As4 O16 Ru1 Y3 (space group P1, no. 1) / ML-DFT-r2SCAN / formation enthalpy: -2.21 eV/atom